ML estimates (not simulated directly).

ML-DD-RSH-CAM run on Mg4P6N12S (I-43m, No. 217), sulfur interstitial (S_i) (remark: further charges may be stable) finished: acceptor ionization energy (0/−) = 5.3 eV